| Formula | Space group | System | Theory | Remark | Result |
|---|---|---|---|---|---|
| ZrIr4Sn6 | I-42m | - | ML-r²SCAN | - | predicted band gap Eg 0.00 eV |
| orthorhombic Na2SO4 | No. 70 | at a temperature of 300 K | ML-r²SCAN | - | κL (isotopically pure) 1.85 W m-1 K-1 |
| orthorhombic BaAl4O7 | No. 31 | potassium-on-barium substitution (KBa) | ML-DD-RSH-CAM | further charges may be stable | charge-state transition level (-/0) referenced to the VBM 2.46 eV |
| tetragonal Ca2Pt7InSi3 | No. 119 | (1 1 6) surface plane | ML-r²SCAN | - | Ead of F using r²SCAN -1.60 eV |
| trigonal CaMg2Sb2 | No. 164 | calcium-on-magnesium antisite defect (CaMg), in the growth regime where the defect forms most readily | ML-r2SCAN+rVV10 with HSE06 band edges | further charges may be stable | midgap formation energy 0.51 eV |
| β-In0.25Ga1.75O3/β-Al0.75Ga1.25O3 heterojunction, strained to β-Al0.5Ga1.5O3 (−201) | - | - | an ML model of a dielectric-dependent hybrid with spin–orbit coupling | this method failed a lab check | electron barrier from β-In0.25Ga1.75O3 into β-Al0.75Ga1.25O3 0.68 eV |
| amorphous Mg64S36 oxynitride with 37% N | - | - | ML-HSE | a learned potential made the glass | predicted bandgap energy with band tails included 3.96 eV |
| β-Al0.75Ga1.25O3/β-AlIn0.5Ga0.5O3 heterojunction, strained to β-Al0.25Ga1.75O3 (−201) | - | - | an ML model of a dielectric-dependent hybrid with spin–orbit coupling | this method failed a lab check | hole barrier from β-Al0.75Ga1.25O3 into β-AlIn0.5Ga0.5O3 -0.37 eV |
| 1L ZrSe2 in contact with 1T-TaSe2 | - | - | ML-r2SCAN+rVV10 | - | unrelaxed work of separation W_sep 0.27 J/m2 |
| monoclinic TiTa2O7 | No. 8 | - | ML-HSE | - | ε_inf 4.64 |
| monoclinic HfZr4C4 | No. 13 | (0 1 0) surface plane | ML-r²SCAN | - | E_surf 1.93 J/m2 |
| cubic GaPdMn | No. 198 | neutral vacant palladium site (VPd), palladium-rich environment | ML-r²SCAN | - | formation enthalpy 1.70 eV |
| LaSc0.25In0.75O3/KNbO3 heterojunction, strained to Ba0.5Pb0.5TiO3 (001) | - | - | an ML model of a dielectric-dependent hybrid with spin–orbit coupling | this method failed a lab check | electron barrier from LaSc0.25In0.75O3 into KNbO3 -2.77 eV |
| LaGaOSe2 | Pbcm | (010) surface | ML-r²SCAN | - | E_surf 0.49 J/m2 |
| tetragonal Nd3Bi9Te4S24 | No. 139 | - | ML-HSE | 4f levels left out | predicted band gap Eg 1.08 eV |
| hexagonal La3Mg2Cu2O5 | No. 189 | (11-21) surface plane | ML-GGA-PBEsol | - | electron work function 2.60 eV |
| Sc2Bi2O7 | Fd-3m | - | ML-r²SCAN | - | plasma energy ħω_p 1.51 eV |
| rhombohedral K2Sn5W2O11 | No. 166 | - | ML-HSE | - | ε_inf 4.68 |
| cubic ordered CsTe0.5Se1.5 | No. 198 | - | ML-r2SCAN+rVV10 | - | direction-averaged phonon thermal conductivity of the isotopically pure crystal at 300 K from the Boltzmann transport equation with r2SCAN 0.248 W m-1 K-1 |
| Y2In3Ge3 | Pmmm | Ge migration by the interstitial mechanism, path: the easiest | ML-r2SCAN on a learned potential's paths | - | activation energy for migration 0.27 eV |
| RbKTlCl3 | P21/m | (013) surface | ML-r2SCAN+rVV10 | - | ionisation energy 5.53 eV |
| monoclinic Pd6Ni3Sb | No. 11 | neutral vacant antimony site (VSb), antimony-rich environment | ML-r²SCAN | - | formation enthalpy 2.30 eV |
| KY2CuSe4 | Cmcm | (010) surface, from the bulk band edges | ML-HSE | - | ionisation energy 3.23 eV |
| rhombohedral RaB2H6 | No. 160 | - | ML-r2SCAN+rVV10 | - | bulk modulus B0 22.0 GPa |
| a-In24.6Ta11O64.4 | - | - | ML-r2SCAN+rVV10 | a learned potential made the glass | material density 7.40 g/cm3 |
| a-Si–Sc–Al–O–N (19.8 at.% Si, 13.3 at.% Sc, 7.3 at.% Al, 37.5 at.% O and 22 at.% N) | - | - | an ML model of a learned potential | - | mass density ρm 3.11 g/cm3 |
| rhombohedral LiYS2 | No. 166 | (0001) surface plane, from the bulk band edges | ML-r²SCAN | - | ionisation energy 4.90 eV |
| AlAs0.375P0.625/Zn0.8125Mg0.1875S0.375Se0.625 heterojunction, strained to GaAs (110) | - | - | ML-HSE06 with spin–orbit coupling | this method failed a lab check | hole barrier from AlAs0.375P0.625 into Zn0.8125Mg0.1875S0.375Se0.625 0.68 eV |
| monoclinic Ti3AsTe3 | No. 11 | (0 0 1) surface plane | ML-r²SCAN | - | electron work function 4.63 eV |
| Rh(111) coating on ReB2(11−20) (rhenium diboride structure) | - | - | ML-r2SCAN+rVV10 | this method failed a lab check | work of separation (WoS) 5.40 J/m2 |
| a-P–Nb–O–N (28.2 at.% P, 5 at.% Nb, 34.8 at.% O and 32.1 at.% N) | - | - | ML-r2SCAN with HSE06's shift | a learned potential made the glass; this method failed a lab check | predicted Tauc-plot optical bandgap 3.35 eV |
| orthorhombic Ca2Au3 | No. 63 | - | ML-r²SCAN | - | shear modulus 20.5 GPa |